These calculated values have been blurred a little, so none is exact

α-Al2O3, complex of the Ca_Al substitutional defect and the V_O defect at nearest-neighbour separation / approximate HSE06 / binding energy (positive if they attract) (Ca_Al(-1) + v_O(0) → Ca_Al–v_O(-1)) 1.04 eV
HfZrO4 (Pc), F_O-Y_Hf pair, an ordered alloy / approximate HSE06 / binding energy (attraction positive) for F_O(-1) + Y_Hf(-1) → F_O–Y_Hf(-2) -0.13 eV
monoclinic HfO2, W replacing a Hf atom beside C replacing an O atom / approximate HSE06 (remark: the host may rearrange around C_O–W_Hf(+8); C_O–W_Hf(+8) may not be converged; C_O–W_Hf can rearrange into a lower defect; the host may rearrange around C_O(+6); C_O(+6) may not be converged) / binding energy of the complex formed via C_O(+6) + W_Hf(+2) → C_O–W_Hf(+8) -2.72 eV
4H-SiC, S on the C sublattice as a nearest neighbour of O occupying one C site / approximate HSE06 (remark: O_C–S_C(+4) may not be converged) / stabilization energy of the pair in O_C(+2) + S_C(+2) → O_C–S_C(+4) -1.89 eV
wurtzite GaN, nearest-neighbour pair of Sn at a site normally held by Ga and the C_Ga substitutional defect / approximate HSE06 / binding energy (positive if they attract) (between neutral defects) 1.43 eV
diamond cubic Si (Fd-3m), 1NN complex of Bi occupying one Si site with Se substituting for Si / approximate HSE06 / charge-neutral pair binding energy 0.57 eV
monoclinic ZrO2 (P21/c), complex of La substituting for Zr and the La-on-Zr substitution at nearest-neighbour separation / approximate HSE06 / charge-conserving binding energy for La_Zr(-1) + La_Zr(-1) → La_Zr–La_Zr(-2) 0.15 eV
wurtzite AlN, C on N's site next to O on N's site / approximate HSE06 / binding energy (positive if they attract) (C_N(-1) + O_N(-1) → C_N–O_N(-2)) -0.43 eV